Approximate values: calculated results with some random noise added.

[approximate r2SCAN+rVV10 with HSE06 band edges] The valence offset (film less substrate) for cubic KBr(100) on top of cubic SrSe(100) is about -2.0 eV.
The approximate r2SCAN+rVV10 with HSE06 band edges prediction for the valence offset (film less substrate) of tetragonal AgTaF6(102) on top of cubic BAs(110) is about -2.28 eV.
The approximate r2SCAN+rVV10 with HSE06 band edges value of the valence offset (film less substrate) for cubic SnTe(100) on top of rhombohedral YOF(0001) is about 3.9 eV.
As for triclinic In4Sn3O12(01-1) on top of cubic HfO2(111), the valence offset (film less substrate) with approximate r2SCAN+rVV10 with HSE06 band edges comes out at -0.2 eV.
In this work, the valence offset (film less substrate) for I41/amd ScPO4(110) on Pm-3m BaSnO3(100) at the approximate r2SCAN+rVV10 with HSE06 band edges level is -0.41 eV.
For reference, the approximate r2SCAN+rVV10 with HSE06 band edges valence offset (film less substrate) for hexagonal InGaO3(0001) on top of orthorhombic LaYO3(110) is -0.8 eV.
Estimated valence offset (film less substrate) for R-3m Ba3Nb2O8(0001) on C2/m NiPS3(001) (approximate r2SCAN+rVV10 with HSE06 band edges): 1.3 eV.
The approximate r2SCAN+rVV10 with HSE06 band edges prediction for the valence offset (film less substrate) of Pnnm In4Se3(010) on F-43m CdS(100) is 2.10 eV.
This section concerns wurtz-stannite Cu2HgSiS4(010) on top of cubic PbS(111), whose valence offset (film less substrate) in approximate r2SCAN+rVV10 with HSE06 band edges is -1.22 eV.
